Machine-learning estimates, not calculations

formula	method	remark	ideal work of separation [J m⁻²]
cubic Au(110) on trigonal Mg3Sb2(10-11)	estimated r2SCAN+rVV10	this method failed a lab check: work of separation	1.58
film of Cd(0001) on scheelite-type CaMoO4(001)	estimated r2SCAN+rVV10	this method failed a lab check: a work of adhesion's change between two substrates	0.38